Machine-learning estimates, not calculations

1. m-HfO2, one B atom in place of a host Hf atom paired with substitutional Ca on the Hf site at nearest-neighbour distance: ML-estimated HSE06 association energy for B_Hf(-1) + Ca_Hf(-2) → B_Hf–Ca_Hf(-3) 0.22 eV
2. alpha-Al2O3 in R-3c, Cu interstitial beside a Hf_Al substitution: ML-HSE06 binding energy (positive if they attract) (Hf_Al(+1) + Cu_i(+1) → Hf_Al–Cu_i(+2)) -0.07 eV